Estimated by a model fitted to DFT

HfZrO4 (Pc), complex of substitutional Br on the O sublattice and Si at a Hf site, an ordered alloy by estimated HSE06 -> binding energy (positive if they attract) (Br_O(+3) + Si_Hf(+1) → Br_O–Si_Hf(+4)) 0.99 eV